Estimates from a network trained on simulations for known or invented materials (not simulated directly).

Within ML-r²SCAN+rVV10, Sr3SiO [Pnma] (remark: without LO-TO splitting) is found to have a highest optical phonon frequency at Γ of 373 1/cm.
Within ML-r2SCAN, CuAs2S4 [Fd-3m] (remark: without LO-TO splitting) is found to have a highest optical phonon frequency at Γ of 341 1/cm.
MnK2S2 [Ibam] was studied in ML-r²SCAN+rVV10 (remark: without LO-TO splitting), where its highest optical phonon frequency at Γ equals 308 1/cm.
Ag2CaCl8 [P63/mmc] was studied in ML-r²SCAN+rVV10 (remark: without LO-TO splitting), where its highest optical phonon frequency at Γ equals 354 1/cm.
CdH2P2O7 [C2/c] was studied in ML-r²SCANh (remark: without LO-TO splitting), where its highest optical phonon frequency at Γ equals 2914 1/cm.
Al2CuAgS4 [P-1] was studied in ML-r2SCAN (remark: without LO-TO splitting), where its highest optical phonon frequency at Γ equals 468 1/cm.
ScCsSe2 [R-3m] was studied in ML-r²SCAN+rVV10 (remark: without LO-TO splitting), where its highest optical phonon frequency at Γ equals 261 1/cm.
Within ML-r²SCANh, Sn2LiTlTe3 [P6_3/mmc] (remark: without LO-TO splitting) is found to have a highest optical phonon frequency at Γ of 282 1/cm.
Within ML-r²SCAN+rVV10, Ru2MgSe5 [Cmc2_1] (remark: without LO-TO splitting) is found to have a highest optical phonon frequency at Γ of 327 1/cm.
Within ML-r2SCAN, CrMn2GeSe6 [Ia-3] (remark: without LO-TO splitting) is found to have a highest optical phonon frequency at Γ of 237 1/cm.
FeSc3O6 [P1] was studied in ML-r²SCANh (remark: without LO-TO splitting), where its highest optical phonon frequency at Γ equals 678 1/cm.
Ti4Cr2Ba2O13 [C2/m] was studied in ML-r²SCAN+U (remark: without LO-TO splitting), where its highest optical phonon frequency at Γ equals 825 1/cm.